Task: estimate the ML-r²SCAN result for the Ta₅V(221) surface (Cmmm).
Answer: workfunction 4.70 eV